Surrogate-model predictions for possibly hypothetical materials (not first-principles results)

Within ML-r²SCAN, YSi on InGaP2(110) is found to have an interface energy of -0.57 J/m².